Formula	Symmetry	System	Functional	Remark	Result
V4O3F9	C2	-	ML-r2SCAN+U	-	ΔHf -2.92 eV per atom
In0.125Al0.875As0.25Sb0.75/AlxGa1−xSb (x = 0.0625) heterostructure on AlSb(110)	-	-	ML-HSE06 + spin-orbit coupling	this method failed a lab check	band offset VBM(first layer) − VBM(second layer) -0.46 eV
BiTiSbO6	P-31c	(0001) surface, from the bulk band edges	ML-HSE06	-	IP 5.70 eV
RbCuThTe3	Cmcm	-	ML-HSE06	without LO-TO splitting	maximum zone-center phonon frequency (no LO-TO splitting) 167 cm-1
Ga15Si3Pd4C	P2/m	-	ML-r²SCAN	-	rigidity modulus 39.5 GPa
Hf2Nb3TlC4O20	I-42d	-	ML-r2SCAN+rVV10	-	bulk modulus 119 GPa
PdTe(10-10) (P63/mmc) on 4H SiC(10-10)	-	-	ML-r2SCAN+rVV10 with HSE06 band edges	this method failed a lab check	electron injection barrier 1.72 eV
ZrCu2Rh	Cmcm	(131) facet	ML-r²SCAN	-	work function 4.29 eV
Sn2P3NO12	P21/c	-	ML-HSE06	-	predicted VBM–CBM gap 4.46 eV
AlAs/In0.375Ga0.625As0.5Sb0.5 on InP(110)	-	-	ML-HSE06 + spin-orbit coupling	this method failed a lab check	band offset VBM(first layer) − VBM(second layer) -1.00 eV
Sr3Ca2Si3Ir3	Pma2	one silicon and one iridium atom with their lattice sites swapped, charge: 0	ML-r²SCAN	-	energy required to interchange two atoms on nearby lattice sites 1.40 eV
amorphous Se11Si7S82	-	-	ML-r2SCAN+D3	a learned potential made the glass	energy of formation -0.09 eV per atom